A fitted model's guesses for materials that may not exist.

With ML-r2SCAN, we obtain for Cu9Si4Ag3Ge2Bi6 [Pmma, no. 51] a negative ratio of transverse to axial strain of 0.333. Calculations on PdTh2Bi [Cmcm, no. 63] with ML-r2SCAN yield a negative ratio of transverse to axial strain of 0.353. Calculations on LaGa2In [C2/m, no. 12] with ML-r2SCAN yield a negative ratio of transverse to axial strain of 0.223. Calculations on Y3Rh2Ga [P4/mmm, no. 123] with ML-r2SCAN yield a negative ratio of transverse to axial strain of 0.344. Calculations on Pd2Y2O7 [Fd-3m, no. 227] with ML-r2SCAN yield a negative ratio of transverse to axial strain of 0.280. With ML-r2SCAN, we obtain for La2Y2ZnCu4Pt [Pmc21, no. 26] a negative ratio of transverse to axial strain of 0.382. With ML-r2SCAN, we obtain for ScThOPt [Amm2, no. 38] a negative ratio of transverse to axial strain of 0.351. With ML-r2SCAN, we obtain for Pd7Ru3 [C2/m, no. 12] a negative ratio of transverse to axial strain of 0.328. With ML-r2SCAN, we obtain for HfTi2Mn2Nb12Ni [Cmmm, no. 65] a negative ratio of transverse to axial strain of 0.362. With ML-r2SCAN, we obtain for Zr2VPd [P4/mmm, no. 123] a negative ratio of transverse to axial strain of 0.348. With ML-r2SCAN, we obtain for RuRhAl4 [P4/mmm, no. 123] a negative ratio of transverse to axial strain of 0.238. Calculations on MnPd3Zn2 [Cmmm, no. 65] with ML-r2SCAN yield a negative ratio of transverse to axial strain of 0.327. Calculations on Mg3In2P6 [P-1, no. 2] with ML-r2SCAN yield a negative ratio of transverse to axial strain of 0.280. With ML-r2SCAN, we obtain for Ca4Zn26FeAs4Rh [Amm2, no. 38] a negative ratio of transverse to axial strain of 0.297. With ML-r²SCAN+U, we obtain for LaCa3Pt4O12 [P63/mmc, no. 194] a negative ratio of transverse to axial strain of 0.352. With ML-r2SCAN, we obtain for La4HfAlGaSi [P4/mmm, no. 123] a negative ratio of transverse to axial strain of 0.286. Calculations on LaSc2Ni4Ge2B4 [Cmcm, no. 63] with ML-r2SCAN yield a negative ratio of transverse to axial strain of 0.244. Calculations on Mg3Te2S [P-3m1, no. 164] with ML-r²SCAN+rVV10 yield a negative ratio of transverse to axial strain of 0.249. Calculations on Ag3GeF7 [Cm, no. 8] with ML-r2SCAN yield a negative ratio of transverse to axial strain of 0.414. With ML-r2SCAN, we obtain for Ca2Ag3PdGa4 [P-4m2] a negative ratio of transverse to axial strain of 0.375. Calculations on Mo3CuSb4 [P2/m] with ML-r2SCAN yield a negative ratio of transverse to axial strain of 0.276. Calculations on NiPt6Zn [P4/mmm] with ML-r2SCAN yield a negative ratio of transverse to axial strain of 0.350. With ML-r2SCAN, we obtain for CdCoSn4Pd [R-3m, no. 166] a negative ratio of transverse to axial strain of 0.348. Calculations on NiRh14Si [Cmmm, no. 65] with ML-r2SCAN yield a negative ratio of transverse to axial strain of 0.289.